GdAlO3 in C2/m by ML-PBEsol (remark: without LO-TO splitting) -> top zone-centre optical mode 782 1/cm
Al0.4375Sn0.5625/Si on Si0.25Ge0.75(001) by ML-HSE06 + SOC (remark: this method failed a lab check) -> VBO (Al0.4375Sn0.5625 relative to Si) 0.77 eV